Estimated by a model fitted to DFT

With surrogate r²SCAN+rVV10, we obtain for a tetragonal molybdenum dioxide (101)/cubic cesium chloride (110) junction (remark: this method failed a lab check: work of separation) a W<sub>sep</sub> of 0.62 J/m².
With surrogate r²SCAN+rVV10, we obtain for Pn-3m SiC2N4(111) on P6322 BaAl2O4(0001) a W<sub>sep</sub> of 1.54 J/m².
With surrogate r²SCAN+rVV10, we obtain for P4/nmm ZrSiSe(001) on R-3 CrGeTe3(0001) (remark: this method failed a lab check: work of separation) a W<sub>sep</sub> of 0.3 J/m².
Calculations on a trigonal SrMg<sub>2</sub>Bi<sub>2</sub>(0001)/tetragonal lanthanum copper oxysulfide (101) junction with surrogate r²SCAN+rVV10 yield a W<sub>sep</sub> of 1.02 J/m².
Calculations on P42/mnm Ti2N(110) on P213 PtAl(111) with surrogate r²SCAN+rVV10 yield a W<sub>sep</sub> of 4.91 J/m².
Calculations on a tetragonal Zr<sub>2</sub>Ni(211)/cubic lanthanum tristannide (110) junction with surrogate r²SCAN+rVV10 yield a W<sub>sep</sub> of 2.8 J/m².
Calculations on a tetragonal tin(110)/δ-TaNi<sub>3</sub>(001) junction with surrogate r²SCAN+rVV10 yield a W<sub>sep</sub> of 2.97 J/m².
With surrogate r²SCAN+rVV10, we obtain for a tetragonal ditantalum silicide (211)/cubic LaMg<sub>2</sub>(100) junction a W<sub>sep</sub> of 2.52 J/m².
Calculations on a cubic scandium monoselenide (100)/body-centered cubic tungsten(100) junction with surrogate r²SCAN+rVV10 yield a W<sub>sep</sub> of 2.55 J/m².
Calculations on a hexagonal Nb<sub>3</sub>Te<sub>4</sub>(10-10)/cubic zinc telluride (110) junction with surrogate r²SCAN+rVV10 (remark: this method failed a lab check: work of separation) yield a W<sub>sep</sub> of 0.66 J/m².
With surrogate r²SCAN+rVV10, we obtain for a cubic actinium dihydride (111)/cubic LuMg(100) junction a W<sub>sep</sub> of 1.7 J/m².
With surrogate r²SCAN+rVV10, we obtain for Fm-3m KI(110) on I41/a SrZnF4(101) a W<sub>sep</sub> of 0.54 J/m².